ML estimates for known or invented materials (not simulated directly)

Si3Ge(110) [diamond structure (100)] on Si2N2O(110) was studied in ML-r2SCAN+rVV10 with HSE06 band edges, where its valence band offset of Si3Ge with respect to Si2N2O equals 2.56 eV.